NiSi2(111)/single-layer arsenene contact | ML-r2SCAN+rVV10 | work per unit area to rigidly separate the interface: 0.73 J/m²
monolayer GeS on Pt(100) | ML-r2SCAN+rVV10 | work per unit area to rigidly separate the interface: 3.13 J/m²
monolayer GaSe on NiAl(110) | ML-r2SCAN+rVV10 | work per unit area to rigidly separate the interface: 0.32 J/m²
PdBi2/single-layer PdSe2 contact | ML-r2SCAN+rVV10 | work per unit area to rigidly separate the interface: 0.44 J/m²
TiS2/single-layer PdSe2 contact | ML-r2SCAN+rVV10 | work per unit area to rigidly separate the interface: 0.28 J/m²
TaN(100)/single-layer phosphorene contact | ML-r2SCAN+rVV10 | work per unit area to rigidly separate the interface: 2.99 J/m²
VS2/single-layer GaTe contact | ML-r2SCAN+rVV10 | work per unit area to rigidly separate the interface: 0.27 J/m²
TiN(110)/single-layer GaTe contact | ML-r2SCAN+rVV10 | work per unit area to rigidly separate the interface: 1.06 J/m²
ZrN(100)/single-layer HfS2 contact | ML-r2SCAN+rVV10 | work per unit area to rigidly separate the interface: 1.74 J/m²
Al(110)/single-layer WSSe (Se side down) contact | ML-r2SCAN+rVV10 | work per unit area to rigidly separate the interface: 0.48 J/m²
monolayer Sb2Te3 on HfN(100) | ML-r2SCAN+rVV10 | work per unit area to rigidly separate the interface: 1.57 J/m²
Mg(0001)/single-layer WS2 contact | ML-r2SCAN+rVV10 | work per unit area to rigidly separate the interface: 0.46 J/m²
Nb(110)/single-layer MoSSe (S side down) contact | ML-r2SCAN+rVV10 | work per unit area to rigidly separate the interface: 2.16 J/m²
ZrSiS/single-layer WSSe (Se side down) contact | ML-r2SCAN+rVV10 | work per unit area to rigidly separate the interface: 0.30 J/m²
Ca2N/single-layer phosphorene contact | ML-r2SCAN+rVV10 | work per unit area to rigidly separate the interface: 1.83 J/m²
monolayer SnSe2 on Sn(101) | ML-r2SCAN+rVV10 | work per unit area to rigidly separate the interface: 0.87 J/m²
Zn(10-10)/single-layer SnSe contact | ML-r2SCAN+rVV10 | work per unit area to rigidly separate the interface: 0.57 J/m²
Bi(0001)/single-layer Bi2Te3 contact | ML-r2SCAN+rVV10 | work per unit area to rigidly separate the interface: 0.34 J/m²
monolayer WSe2 on Mo(110) | ML-r2SCAN+rVV10 | work per unit area to rigidly separate the interface: 1.32 J/m²
monolayer SnS on Ru(10-11) | ML-r2SCAN+rVV10 | work per unit area to rigidly separate the interface: 3.18 J/m²
Bi(0001)/single-layer GaTe contact | ML-r2SCAN+rVV10 | work per unit area to rigidly separate the interface: 0.23 J/m²
TiS2/single-layer SnSe contact | ML-r2SCAN+rVV10 | work per unit area to rigidly separate the interface: 0.41 J/m²
PdBi2/single-layer α-In2Se3 (octahedral In down) contact | ML-r2SCAN+rVV10 | work per unit area to rigidly separate the interface: 0.49 J/m²
Mg(10-10)/single-layer SnS contact | ML-r2SCAN+rVV10 | work per unit area to rigidly separate the interface: 0.66 J/m²
monolayer α-In2Se3 (tetrahedral In down) on TaN(100) | ML-r2SCAN+rVV10 | work per unit area to rigidly separate the interface: 2.85 J/m²
WSi2(110)/single-layer GaSe contact | ML-r2SCAN+rVV10 | work per unit area to rigidly separate the interface: 0.61 J/m²
monolayer MoSSe (Se side down) on NbN(100) | ML-r2SCAN+rVV10 | work per unit area to rigidly separate the interface: 0.95 J/m²
Ru(0001)/single-layer SnS contact | ML-r2SCAN+rVV10 | work per unit area to rigidly separate the interface: 2.34 J/m²
Rh(111)/single-layer Sb2Te3 contact | ML-r2SCAN+rVV10 | work per unit area to rigidly separate the interface: 2.00 J/m²
monolayer SnS2 on Sc(0001) | ML-r2SCAN+rVV10 | work per unit area to rigidly separate the interface: 8.99 J/m²